# Machine-learning estimates for materials that may not exist (not calculations)

Compound  Symmetry  Functional  Maximum plasma energy ħω_p [eV]
Ta3WMoSe10  R3m  ML-r2SCAN+rVV10  1.94